Surrogate-model predictions for materials that may not exist (not first-principles results):

crystal  space group  method  high-frequency dielectric constant
cubic PtCs<sub>2</sub>Br<sub>6</sub>  Fm-3m  ML-HSE06  3.67